Values estimated by a neural network (not first-principles results)

BiGeTe3 (P-31m, No. 162)
functional: ML-r2SCAN+rVV10
vibrational free energy at 298 K: -65 meV/atom